Machine-learning estimates, not calculations

ML-predicted HSE06 run on monoclinic ZrO2, Ag_Zr-Ni_i complex finished: energy gain upon Ag_Zr(-2) + Ni_i(+2) → Ag_Zr–Ni_i(0) = 1.97 eV
estimated HSE06 run on α-Al2O3, B on Al's site next to Ti on Al's site finished: pair binding energy (B_Al(0) + Ti_Al(+1) → B_Al–Ti_Al(+1)) = 0.43 eV
ML-estimated HSE06 run on monoclinic HfO2 in P21/c, interstitial Co next to interstitial H finished: binding energy when E_F lies at the conduction band's bottom = 0.17 eV
estimated HSE06 run on rutile GeO2, substitutional sodium on the germanium sublattice paired with substitutional niobium on the germanium sublattice finished: complex binding energy with E_F at mid-gap = 1.55 eV
ML-predicted HSE06 run on 4H-SiC, nearest-neighbour configuration of Mg at a site normally held by Si and one Co atom in an interstitial position finished: binding energy for Mg_Si(-1) + Co_i(+1) → Mg_Si–Co_i(0) = 2.14 eV
estimated HSE06 run on Hf0.5Zr0.5O2 in hafnia's polar orthorhombic form, with Hf and Zr in alternate (001) planes, Mg_Hf-H_i pair finished: neutral complex dissociation energy = 4.82 eV
ML-predicted HSE06 run on alpha-quartz SiO2 in P3221, Li on the Si sublattice immediately neighbouring a vacancy left by a missing O atom finished: stabilization energy of the pair in Li_Si(-1) + v_O(+2) → Li_Si–v_O(+1) = 5 eV